# Estimates from a network trained on simulations for possibly hypothetical materials

[ML-r2SCAN meta-GGA] YTa4Cu [P-62m, No. 189]: L* (CIELAB colour) = 80.7
[ML-r2SCAN meta-GGA] Sc2Mn3Ni [P63/mmc]: L* (CIELAB colour) = 77.8
[ML-r2SCAN+rVV10] Mn3RhSe8 [C2/m, No. 12]: L* (CIELAB colour) = 72.4
[ML-r2SCAN meta-GGA] ScGa7Ir2SN [C2/m, No. 12]: L* (CIELAB colour) = 72.1